Reminder to self: ML-estimated effective electron mass of ordered In0.5Al0.5As = 0.072 m₀. Bear in mind that O9 Ru2 Sr3 Ti1 has an ML-estimated conduction-band effective mass of 2.77 m₀.